ML estimates for possibly hypothetical materials (not calculations).

a-Sc29Ge9.7O58.3N3.1 by ML-DFT (r2SCAN) (remark: a learned potential made the glass) → per-atom formation energy -3.06 eV atom⁻¹
amorphous Ge51Sb9Te34Se6 by ML-r2SCAN+D3 (remark: a learned potential made the glass) → per-atom formation energy 0.04 eV atom⁻¹